Machine-learning estimates, not calculations

Q: What does estimated r²SCAN+rVV10 give for cubic TiN(100) on cubic Li₂Se(110) (remark: this method failed a lab check: work of separation)?
A: The work of separation is 0.68 J/m².

Task: estimate the estimated r²SCAN+rVV10 result for Pm-3m YAg(100) on I4/mmm NbPd3(101).
Answer: work of separation 3.74 J/m²

Q: What does estimated r²SCAN+rVV10 give for P63/mmc Sr(0001) on P63/mcm Y5Ge3(0001)?
A: The work of separation is 1.35 J/m².

Task: estimate the estimated r²SCAN+rVV10 result for hexagonal Ru(0001) on orthorhombic Y₃GaO₆(110) (remark: this method failed a lab check: work of separation).
Answer: work of separation 1.23 J/m²

Q: What does estimated r²SCAN+rVV10 give for rhombohedral PdCoO₂(0001) on hexagonal BeO(11-20) (remark: this method failed a lab check: work of separation)?
A: The work of separation is 1.68 J/m².

Q: What does estimated r²SCAN+rVV10 give for Cmcm YGe3(001) on P-6m2 NbN(10-10)?
A: The work of separation is 1.56 J/m².

Q: What does estimated r²SCAN+rVV10 give for orthorhombic Ti₉Se₂(010) on hexagonal Lu(0001)?
A: The work of separation is 2.46 J/m².

Task: estimate the estimated r²SCAN+rVV10 result for cubic LuMg(100) on tetragonal Pd₄Se(110).
Answer: work of separation 5.19 J/m²

Q: What does estimated r²SCAN+rVV10 give for cubic CuAu₃(110) on orthorhombic PtSi(101)?
A: The work of separation is 2.69 J/m².

Q: What does estimated r²SCAN+rVV10 give for cubic Ta(110) on triclinic Fe₃Al₂Si₃(001) (remark: this method failed a lab check: work of separation)?
A: The work of separation is 4.12 J/m².

Q: What does estimated r²SCAN+rVV10 give for tetragonal Ta₂Ni(110) on cubic LaSe(100)?
A: The work of separation is 2.63 J/m².

Task: estimate the estimated r²SCAN+rVV10 result for orthorhombic BaBr₂(100) on cubic CaTe(100).
Answer: work of separation 0.42 J/m²

Q: What does estimated r²SCAN+rVV10 give for I4/mcm TlInTe2(110) on Fm-3m CaO(100)?
A: The work of separation is 0.41 J/m².

Q: What does estimated r²SCAN+rVV10 give for Pm-3m ScPt3(100) on Pnma FeB(210)?
A: The work of separation is 4.1 J/m².

Task: estimate the estimated r²SCAN+rVV10 result for tetragonal Cr₅B₃(112) on hexagonal ZnO(10-10) (remark: this method failed a lab check: work of separation).
Answer: work of separation 2.45 J/m²

Q: What does estimated r²SCAN+rVV10 give for Cmcm Zr3AlN(001) on Pm-3n Mo3Si(111)?
A: The work of separation is 4.02 J/m².

Q: What does estimated r²SCAN+rVV10 give for monoclinic Cu₆Sn₅(100) on rhombohedral Ba₃V₂O₈(01-12) (remark: this method failed a lab check: work of separation)?
A: The work of separation is 0.62 J/m².

Q: What does estimated r²SCAN+rVV10 give for SiO₂(110) (I-42d) on orthorhombic GeAsSe(001)?
A: The work of separation is 0.14 J/m².

Task: estimate the estimated r²SCAN+rVV10 result for Pnma SrNbO3(100) on C2/m Pt3Si(10-1).
Answer: work of separation 3.22 J/m²

Q: What does estimated r²SCAN+rVV10 give for hexagonal Ti₃Al(0001) on rhombohedral ZnPdF₆(0001) (remark: this method failed a lab check: work of separation)?
A: The work of separation is 8.23 J/m².

Task: estimate the estimated r²SCAN+rVV10 result for Cmcm FeAl6(001) on Pnnm Bi2O2S(110) (remark: this method failed a lab check: work of separation).
Answer: work of separation 1.93 J/m²

Task: estimate the estimated r²SCAN+rVV10 result for Pm-3m Ni3Si(100) on Pca21 ZrO2(110) (remark: this method failed a lab check: work of separation).
Answer: work of separation 2.17 J/m²

Task: estimate the estimated r²SCAN+rVV10 result for tetragonal In(101) on monoclinic GdNbO₄(010) (remark: this method failed a lab check: work of separation).
Answer: work of separation 0.41 J/m²

Q: What does estimated r²SCAN+rVV10 give for cubic LaSn₃(110) on tetragonal CuInSe₂(110) (remark: this method failed a lab check: work of separation)?
A: The work of separation is 1 J/m².

Q: What does estimated r²SCAN+rVV10 give for Pm-3m TbZn(100) on C2/c LuNbO4(110) (remark: this method failed a lab check: work of separation)?
A: The work of separation is 1.78 J/m².

Task: estimate the estimated r²SCAN+rVV10 result for Pnma LaYO3(100) on P21/c As2S3(010).
Answer: work of separation 0.59 J/m²

Task: estimate the estimated r²SCAN+rVV10 result for hexagonal Be(0001) on orthorhombic Co₂Si(001).
Answer: work of separation 3.46 J/m²

Task: estimate the estimated r²SCAN+rVV10 result for cubic Al(100) on hexagonal MnTe(10-10) (remark: this method failed a lab check: work of separation).
Answer: work of separation 0.63 J/m²

Q: What does estimated r²SCAN+rVV10 give for monoclinic Hf₂Te(001) on tetragonal Gd₂BiO₂(101)?
A: The work of separation is 1.2 J/m².

Q: What does estimated r²SCAN+rVV10 give for hexagonal Tc(10-10) on cubic Ir₂P(110)?
A: The work of separation is 4.32 J/m².

Task: estimate the estimated r²SCAN+rVV10 result for cubic KCl(110) on hexagonal K₃Bi(10-10).
Answer: work of separation 0.29 J/m²

Task: estimate the estimated r²SCAN+rVV10 result for Pm-3m AuZn(110) on Pmn21 WTe2(001).
Answer: work of separation 0.57 J/m²